# ML estimates for real and hypothetical materials (not simulated directly)

formula & space group & system & method & remark & result \\
\hline
Nb$_{2}$O$_{5}$(100)–Al(001) interface & - & - & ML-r2SCAN+rVV10 & this method failed a lab check & work of interfacial separation per unit area 1.38 J/m² \\
CdGa2O2 & C2/m & - & ML-r2SCAN meta-GGA & - & B$_{0}$ 79 GPa \\
silver (Ag) & #139 & dilute Co solute & ML-r2SCAN meta-GGA & - & dissolution energy from the elemental solute 1.18 eV \\
Al in Ru at 450 K & - & - & ML-r2SCAN meta-GGA & - & grain boundary segregation free energy -0.37 eV \\
La$_{2}$MnV$_{9}$ & #65 & - & ML-r2SCAN meta-GGA & - & free-carrier plasma frequency 2.43 eV \\
crystalline Ag$_{3}$Ta/a-SiO$_{2}$ stack & - & - & ML-r2SCAN meta-GGA & a learned potential made the glass & unrelaxed W$_{sep}$ 0.68 J/m² \\
V & Pm-3n & dilute Pd solute & ML-r2SCAN meta-GGA & - & dissolution energy from the elemental solute -1.08 eV \\
NbRu$_{3}$ & #221 & (110) facet & ML-r2SCAN meta-GGA & - & surface formation energy 2.74 J/m² \\